Surrogate-model predictions

Compound; Theory; Remark; Work of separation [J m⁻²]
NaBr(100) with an AuSn(10-11) overlayer; estimated r2SCAN+rVV10; this method failed a lab check: work of separation; 0.4
R-3m CdCl2(0001) on P-1 CaGe2O5(010); estimated r2SCAN+rVV10; -; 0.35
V2GaC(0001) with a Pt3Ge(112) overlayer; estimated r2SCAN+rVV10; -; 4.99
MgSiAs2(001) with a ZnIn2Se4(100) overlayer; estimated r2SCAN+rVV10; -; 1.03
Ho(0001) with a Mo5Ge3(101) overlayer; estimated r2SCAN+rVV10; -; 3.54
P21 Te2O5(001) on R-3c GaF3(01-12); estimated r2SCAN+rVV10; -; 1.59
ZrSe2(0001) with a CaCl2(100) overlayer; estimated r2SCAN+rVV10; -; 0.11
PbSe(110) with a Ti5Se4(100) overlayer; estimated r2SCAN+rVV10; this method failed a lab check: work of separation; 0.44
Ge(100) with a BaZnF4(010) overlayer; estimated r2SCAN+rVV10; -; 0.31
SrTiO3(110) with a ZrOS(100) overlayer; estimated r2SCAN+rVV10; -; 1.78
LaRh2(100) with a Pd2Ge(10-10) overlayer; estimated r2SCAN+rVV10; -; 3.17
IrSi(010) with an AlB2-type YSi2(11-20) overlayer; estimated r2SCAN+rVV10; -; 2.61